compound & symmetry & theory & K/μ \\
\hline
RbPb2I5 & I4/mcm, tetragonal & ML-r²SCAN & 1.7 \\
YSc2Cu10BiPd2 & Fm-3m, cubic & ML-r²SCAN & 2.6 \\
Zr2AuRu5Si2 & P4/mbm & ML-r²SCAN & 2.2 \\
In4Ni3 & P6/mmm, hexagonal & ML-r²SCAN & 2.2 \\
Ni2GaTi2 & P-3m1 & ML-r²SCAN & 2.5 \\
Y4Rh9As5 & R-3m, rhombohedral & ML-r²SCAN & 2.3 \\
C18H18Sr2N2O22 & P-1 & ML-r2SCAN+rVV10 & 2.3 \\
ZrAg3 & I4/mmm, tetragonal & ML-r²SCAN & 3.2 \\